V3Fe3Sn4 (P-1) | ML-DFT (r2SCAN) | transport spin polarisation 24 %
V5MnRh2 (I4/mmm) | ML-DFT (r2SCAN) | transport spin polarisation 3 %
Cu3VBi2S2 (Pnma) | ML-DFT (r2SCAN) | transport spin polarisation -10 %
V5RuFe2 (I4/mmm) | ML-DFT (r2SCAN) | transport spin polarisation 0 %
La6Ni2Cd (Immm) | ML-DFT (r2SCAN) | transport spin polarisation 0 %
Cr2Mn5Ni (Amm2) | ML-DFT (r2SCAN) | transport spin polarisation 32 %
Ca2MnPt4Ga3 (P-4m2) | ML-DFT (r2SCAN) | transport spin polarisation 15 %
ThUZnIn (R-3m) | ML-r2SCAN+rVV10 | transport spin polarisation -24 %
Co2NiPdSe6 (R3) | ML-DFT (r2SCAN) | transport spin polarisation 45 %
Co5Ni6Cu (P42/mcm) | ML-DFT (r2SCAN) | transport spin polarisation 63 %
Cr5Se6As2 (P-3m1) | ML-DFT (r2SCAN) | transport spin polarisation 39 %
Sc4Cu3Sb4 (Pm) | ML-DFT (r2SCAN) | transport spin polarisation 5 %
La8Ni2Sn2Sb3As (Cm) | ML-DFT (r2SCAN) | transport spin polarisation 7 %
V6Cr5Pb (Immm) | ML-DFT (r2SCAN) | transport spin polarisation -4 %
Zr2Ru (I4/mmm) | ML-DFT (r2SCAN) | transport spin polarisation 7 %
NbNi4Ca (F-43m) | ML-DFT (r2SCAN) | transport spin polarisation 4 %
Ni12SnGe3 (P4/mmm) | ML-DFT (r2SCAN) | transport spin polarisation 18 %
Nb2NiB3 (Fmmm) | ML-DFT (r2SCAN) | transport spin polarisation 2 %
NiPtMg (Imm2) | ML-DFT (r2SCAN) | transport spin polarisation 38 %
Co4Pd5Ag (P4/mmm) | ML-DFT (r2SCAN) | transport spin polarisation 47 %
Ti6Fe5Sn (Immm) | ML-DFT (r2SCAN) | transport spin polarisation 55 %
uranium monobismuthide (Pm-3m) | ML-r2SCAN+rVV10 | transport spin polarisation 1 %
La5MnCrTe2 (Cmce) | ML-r2SCAN+rVV10 | transport spin polarisation 3 %
MnTeSe4 (P2/m) | ML-r2SCAN+rVV10 | transport spin polarisation 78 %